Surrogate-model predictions

Within ML-predicted DFT-HSE06, a nitrogen–potassium defect pair (N_O–K_Zr) in monoclinic ZrO2 in #14 (remark: shallow levels aren't counted) is found to have a (2−/4−) transition level above the valence band of 2.95 eV. Fe on Be's site next to Si on O's site in wurtzite BeO in P63mc was studied in estimated DFT-HSE06, where its E_bind ((Fe_Be–Si_O)^••••• formed from Fe_Be^• + Si_O^••••, positive if bound) equals -0.23 eV. Within ML-DFT-HSE06, Mg on Ga's site next to interstitial Ga in beta-Ga2O3 in C2/m is found to have an E_bind ((Mg_Ga–Ga_i)^•• formed from Mg_Ga′ + Ga_i^•••, positive if bound) of 2 eV. A nitrogen–lanthanum defect pair (N_i–La_Hf) in m-HfO2 was studied in ML-predicted DFT-HSE06, where its E_bind ((La_Hf–N_i)^• formed from La_Hf′ + N_i^••, positive if bound) equals 0.92 eV. Within estimated DFT-HSE06, a nitrogen–sodium defect pair (N_i–Na_Al) in AlN is found to have an E_bind ((Na_Al–N_i)^• formed from Na_Al^× + N_i^•, positive if bound) of 2.3 eV. Sb on Ga's site next to W on Ga's site in zinc-blende GaAs in F-43m was studied in surrogate DFT-HSE06, where its E_bind (Fermi level in the middle of the gap, positive if bound) equals -0.2 eV. A lithium–iodine defect pair (Li_Si–I_Si) in 4H-SiC was studied in ML-estimated DFT-HSE06 (remark: shallow levels aren't counted), where its (2+/1+) double donor level above the valence band equals 0.49 eV. Within ML-DFT-HSE06, a titanium–sulfur defect pair (Ti_Zn–S_O) in InGaZnO4 in #10 (alloy with ordered site occupancy) (remark: shallow levels aren't counted) is found to have a (6+/4+) transition level above the valence band of 0.15 eV. Diffusion of interstitial vanadium in α-quartz GeO2 in #152 (5+ charge state) was studied in surrogate DFT-HSE06, where its migration barrier equals 1.2 eV. Within ML-estimated DFT-HSE06, a magnesium–cadmium defect pair (Mg_Si–Cd_Si) in sinoite (Si2N2O) is found to have an E_bind (neutral defects, positive if bound) of 1.46 eV. Within estimated DFT-HSE06, Si on Al's site next to Zr on La's site in rhombohedral LaAlO3 in R-3c (remark: shallow levels aren't counted) is found to have a (2+/1+) double donor level above the valence band of 4.69 eV. Al on Ga's site next to Se on P's site in zinc-blende GaP in F-43m was studied in estimated DFT-HSE06, where its E_bind (Fermi level at the conduction band minimum, positive if bound) equals 0.02 eV. Within ML-predicted DFT-HSE06, a tantalum–silicon defect pair (Ta_Y–Si_Y) in cubic Y2O3 in #206 (remark: shallow levels aren't counted) is found to have a (1−/2−) double acceptor level above the valence band of 5.37 eV. Diffusion of interstitial arsenic in β-Si3N4 in #176 (neutral charge state) was studied in ML-predicted DFT-r2SCAN, where its migration barrier equals 0.24 eV. A nitrogen–fluorine defect pair (N_Se–F_Se) in ZnSe was studied in ML-DFT-HSE06, where its E_bind ((F_Se–N_Se)^× formed from F_Se^• + N_Se′, positive if bound) equals 0.53 eV. Within ML-DFT-HSE06, a niobium–gallium defect pair (Nb_Al–Ga_Al) in θ-Al2O3 in #12 (remark: shallow levels aren't counted) is found to have a (0/1−) acceptor level above the valence band of 6.15 eV. Within estimated DFT-HSE06, a chromium–lanthanum defect pair (Cr_i–La_Si) in Si is found to have an E_bind ((La_Si–Cr_i)^× formed from La_Si′ + Cr_i^•, positive if bound) of 0.87 eV. Diffusion of interstitial hafnium in bulk 2H-WSe2 in #194 (4+ charge state) was studied in estimated DFT-HSE06, where its migration barrier equals 1.69 eV. A lithium–chlorine defect pair (Li_i–Cl_i) in Ge was studied in ML-estimated DFT-HSE06 (remark: shallow levels aren't counted), where its (1+/0) donor level above the valence band equals 0.59 eV. Diffusion of interstitial bromine in zinc-blende BAs in #216 (1+ charge state) was studied in ML-DFT-HSE06, where its migration barrier equals 1.78 eV. Within ML-predicted DFT-r2SCAN, diffusion of interstitial cobalt in MgO (3+ charge state) is found to have a migration barrier of 0.94 eV. Within estimated DFT-r2SCAN, diffusion of interstitial tantalum in ordered zinc-blende Si0.5Ge0.5 in #216 (1- charge state) is found to have a migration barrier of 2.03 eV. Within ML-DFT-HSE06, a tantalum–sodium defect pair (Ta_Ca–Na_Ca) in fluorite CaF2 (remark: shallow levels aren't counted) is found to have a (2−/3−) triple acceptor level above the valence band of 9.34 eV. An antimony–nitrogen defect pair (Sb_In–N_P) in InP was studied in ML-predicted DFT-HSE06, where its E_bind (Fermi level at the conduction band minimum, positive if bound) equals 0.47 eV.